Output of a DFT surrogate for real and hypothetical materials

ML-r2SCAN meta-GGA run on Zn8(NH2)8ClF7 (P1) finished: high-frequency relative permittivity = 2.4
ML-r2SCAN meta-GGA run on orthorhombic platinum copper silicide (Pt6Cu5Si) (Cmmm, No. 65) finished: G-modulus = 67 GPa